Neural-network predictions for materials that may not exist.

At the ML-r2SCAN level, La₃Ba₄F₁₇ (space group P1) (at 300 K) shows an isotopically pure lattice thermal conductivity of 1.27 W/(m K). According to ML-r2SCAN, the (010) surface of TiP2S6 (space group Fdd2) has a surface energy of 0.15 J/m2. At the ML-r²SCAN+rVV10 level, K(110) on YAlO3(001) (orthorhombic perovskite structure) (remark: this method failed a lab check) shows a work of separation of 0.56 J/m². According to ML-PBEsol, Ag₁₃Sb₁₂O₃₇ (space group R3) has a resistivity at 300 K of 86 μΩ cm. At the ML-r2SCAN level, amorphous aluminum scandium zirconium oxynitride (Sc/(Al+Sc+Zr) = 0.34, Zr/(Al+Sc+Zr) = 0.21, N/(N+O) = 0.06) (remark: a learned potential made the glass) shows a static dielectric constant of 15.9. At the ML-r2SCAN level, amorphous Al₂O₃ with a crystalline Ta₃Rh overlayer (remark: a learned potential made the glass; this method failed a lab check) shows an effective work function of 4.11 eV. According to ML-r2SCAN, amorphous ZrO₂ with a La₃Mg overlayer (remark: a learned potential made the glass; this method failed a lab check) has an effective work function of 3.57 eV. At the ML-r2SCAN level, Pt2RhSi (space group P2/m) shows a bulk modulus of 234 GPa. At the ML-r2SCAN level, Ag₆V₃Nb₃BeO₁₉ (space group R3) shows a predicted band gap of 2.07 eV. According to ML-r2SCAN, Ag₂SrSe₂ (space group P-3m1) has an electronic permittivity of 7.04. At the ML-r2SCAN level, La5Si3 on CdSe(0001) shows an interface energy of -2.15 J/m². According to ML-r²SCAN+rVV10 with HSE06 band edges, Fm-3m KI(100) on P-3m1 CaMg2As2(0001) has a valence offset (film less substrate) of -2.78 eV.